1. Ca3ZnFe2Ni18 (space group P3m1): ML-r²SCAN rigidity modulus 68 GPa
2. Pa3Si2O (space group C2/m): ML-r²SCAN rigidity modulus 61 GPa
3. GeSbS (space group Pnna): ML-GGA-PBEsol rigidity modulus 12.2 GPa
4. LaTi5Bi3Pt3WO25 (space group P-1): ML-r²SCAN rigidity modulus 73 GPa
5. Ni15CuSi24 (space group P3m1): ML-r²SCAN rigidity modulus 75 GPa
6. Zr2NbBeB5 (space group Amm2): ML-GGA-PBEsol rigidity modulus 229 GPa
7. LaY5Se6 (space group C2/m): ML-r²SCAN rigidity modulus 35.8 GPa
8. NdCoSi (space group P4/nmm): ML-GGA-PBEsol rigidity modulus 44.7 GPa
9. Th28SiMo2P22 (space group Pm-3m): ML-r²SCAN rigidity modulus 53 GPa
10. Y3RhIn3Zr2 (space group P-62m): ML-r²SCAN rigidity modulus 43.8 GPa
11. Li2HfMg2Sc3B6 (space group P3m1): ML-r²SCAN rigidity modulus 54 GPa
12. MgCl2·H2O (space group Pnma): ML-r²SCAN+rVV10 rigidity modulus 13.1 GPa